Neural-network predictions (not first-principles results).

crystal & space group & case & functional & result \\
\hline
MgZr$_{3}$As$_{4}$ & No. 65 & neutral Va$_\text{Mg}$ center, Mg-rich conditions & ML-r2SCAN meta-GGA & E$_{f}$ 1.74 eV \\
Pd(001)/Li$_{2}$O(110) & - & - & ML-r2SCAN+rVV10 with HSE06 band edges & n-type Schottky barrier height 4.05 eV \\